{"compound": "As2Te2S", "space_group": "C2/m", "method": "ML-r2SCAN+rVV10", "minimum lattice thermal conductivity [W/(m K)]": 0.390}
{"compound": "Sc4NaSe2S", "space_group": "P2/m", "method": "ML-r²SCAN", "remark": "probably metallic, and in good metals electrons carry most of the heat", "minimum lattice thermal conductivity [W/(m K)]": 0.85}
{"compound": "AlHf4N2Co", "space_group": "P-6m2", "method": "ML-r²SCAN", "remark": "probably metallic, and in good metals electrons carry most of the heat", "minimum lattice thermal conductivity [W/(m K)]": 1.04}
{"compound": "Li2CdSn", "space_group": "Fm-3m", "method": "ML-r²SCAN", "remark": "probably metallic, and in good metals electrons carry most of the heat", "minimum lattice thermal conductivity [W/(m K)]": 0.532}
{"compound": "Sc3Mg3Pt2Au", "space_group": "P-62m", "method": "ML-r²SCAN", "remark": "probably metallic, and in good metals electrons carry most of the heat", "minimum lattice thermal conductivity [W/(m K)]": 0.547}
{"compound": "La2Mg3Ag", "space_group": "Pmm2", "method": "ML-r²SCAN", "remark": "probably metallic, and in good metals electrons carry most of the heat", "minimum lattice thermal conductivity [W/(m K)]": 0.475}
{"compound": "Zn7Cu2Si4Ni4Pt5", "space_group": "Pm", "method": "ML-r²SCAN", "remark": "probably metallic, and in good metals electrons carry most of the heat", "minimum lattice thermal conductivity [W/(m K)]": 0.90}
{"compound": "Ti5Mg3", "space_group": "P6_3/mcm", "method": "ML-r²SCAN", "remark": "probably metallic, and in good metals electrons carry most of the heat", "minimum lattice thermal conductivity [W/(m K)]": 1.00}
{"compound": "Ca2Au2Ge", "space_group": "C2/m", "method": "ML-r²SCAN", "remark": "probably metallic, and in good metals electrons carry most of the heat", "minimum lattice thermal conductivity [W/(m K)]": 0.470}
{"compound": "SrCr2GaGe", "space_group": "Imm2", "method": "ML-r²SCAN", "remark": "probably metallic, and in good metals electrons carry most of the heat", "minimum lattice thermal conductivity [W/(m K)]": 0.763}
{"compound": "Mg2Cd3TeS4", "space_group": "I-4m2", "method": "ML-r2SCAN+rVV10", "minimum lattice thermal conductivity [W/(m K)]": 0.531}
{"compound": "RbPrH14C8S6", "space_group": "Pm", "method": "ML-r2SCAN+rVV10", "minimum lattice thermal conductivity [W/(m K)]": 0.709}